| crystal | space group | method | universal anisotropy index A^U |
|---|---|---|---|
| LaNi5Si2 | Immm | ML-r2SCAN meta-GGA | 0.58 |
| Sr2ZrSc3In4 | P-4m2 | ML-r2SCAN meta-GGA | 1.70 |
| La6IrAu2 | P2_1/c | ML-r2SCAN meta-GGA | 0.57 |
| YRu2Zn2C | P4/mmm | ML-r2SCAN meta-GGA | 0.64 |